Estimates, from a fitted model

ML-estimated thermal conductivity [W/m·K]:
SrGa₂S₄ (strontium gallium sulfide) [Fddd]: 2.2
CsTb2Tl3Te5: 0.53
KGaTe2: 1.3
Te₄As₂SeO₂F₁₂ [P2₁/c]: 0.74
SeMgBi: 1.7
K2Ga12Se19 [R-3]: 1.2
KRb₁.₉₈Li₀.₀₂O₃H₃: 1.1
GaSe₀.₁₅Te₀.₈₅ [R3m]: 4.2
BaTe₀.₅Se₀.₃₅S₀.₁₅: 2.2
GaGeTe3: 1.0
Ba₃InSb₃ [P2₁/c]: 0.8
Li₂CaGePt₃C₃: 16
La4Ru4Sb: 2.6
CsEuSiSe₄: 0.9
Tb₂BeTe₄: 1.2
NaTe3Au5: 4.3
BaTi0.73Mn0.27O3: 2.1
Ce₃WSe₂S₆: 1.1
SrMg₆MnSn₄: 1.6
Cs4NiI6: 0.46
Sr₁.₉₉La₀.₀₁Nb₂O₇ [Cmc2₁]: 1.3
NbMnTe2: 3.5
Sr₂Fe₂Si₂O₉: 4.4
TlKTe [Pnma]: 0.61